To the reader: each result here is what a machine-learned model estimates the named functional would give, not a calculation or measurement. Some random noise has been added.

In this work, the segregation energy (dopant energy at the best interface site minus that inside the semiconductor) for substitutional N on the Ge site at the junction of Lu3Si5 and Ge(001) (remark: an idealized interface) at the surrogate r2SCAN level is -4.0 eV.
For Ag(111) on rock salt-type TaN(001) with an amount of O equivalent to 2/3 ML between them (remark: not checked against measurements), the relaxed work of separation (impurity left on the energetically preferred surface) expected from surrogate r2SCAN is 0.7 J/m2.
In this work, the segregation energy for N at a site normally held by Si at the buried interface of NiP3-covered Si(110) (remark: an idealized interface) at the surrogate r2SCAN level is -2.04 eV.
Surrogate HSE06 binding energy (cost of moving the two defects far apart, all species neutral) for Bi substituting for Al and an extra Zn atom between lattice sites side by side in LaAlO3 (R-3c): 0.9 eV.
Using surrogate HSE06, we find that the defect binding energy (pair and separate parts all uncharged, positive means bound) for the Cr interstitial and the C interstitial on neighbouring sites in silicon is 1.69 eV.
The short answer is that the surrogate HSE06 interstitial-to-cluster binding energy for one O atom in an interstitial position added to the vacancy-dopant cluster Zn4V in silicon (remark: all defects neutral) is about 1.4 eV.
The surrogate r2SCAN+rVV10 value of the work of adhesion (energy per area to part the interface into relaxed surfaces, leaving the impurity where the energy is lower) for the Bi(0001)/CoSi2(110) (fluorite structure) interface after the addition of C at a dose of 7.5e14 cm^-2 (remark: this method has passed no lab check, and failed one on pairs that react) is 0.4 J/m2.
Checked the surrogate HSE06 pairwise binding energy for Ti substituting for Be and the Pt interstitial in adjacent positions in the wurtzite BeO lattice (remark: all defects neutral) and got 2.76 eV.
The surrogate HSE06 number for the defect-pair binding energy (all species neutral, positive for attraction) of the Cl_O substitutional defect and a single S interstitial on neighbouring sites in bixbyite Sc2O3 is 2.9 eV.
The surrogate HSE06 result for the defect binding energy (pair and separate parts all uncharged, positive means bound) of the nearest-neighbour pair of the Co interstitial and the Te_O substitutional defect in ZrO2 (P21/c) is about -0.02 eV.
Q: What is the surrogate HSE06 binding energy (neutral pair relative to its separate neutral parts, positive if bound) for Se at a site normally held by Si as a nearest neighbour of substitutional O on the Ge site in SiGe (F-43m)? A: about 2.4 eV.
Question: For the first-neighbour pair formed by the Ag_i defect and Bi occupying one Ga site in wurtzite GaN (remark: all defects neutral), what is the defect-pair binding energy in surrogate HSE06? Answer: about 0.7 eV.
With the surrogate r2SCAN functional, the segregation energy (negative when the best interface site is more stable than a site inside the semiconductor) for a single Na interstitial placed at the Nb3Ir-on-Si(111) interface (remark: an idealized interface) works out to about -2.06 eV.
For a system consisting of an extra O atom between lattice sites at the boundary between SiGe(001) and a film of ScSi (remark: an idealized interface), the surrogate r2SCAN segregation energy (best interface site versus semiconductor bulk, negative values favour pile-up) is -2.8 eV.
